Learned estimates of DFT results for materials that may not exist (not simulated directly).

Sr$_2$NAt in R$\bar{3}$m | ML-r²SCAN+rVV10 and r²SCAN | average LO phonon energy: 37.2 meV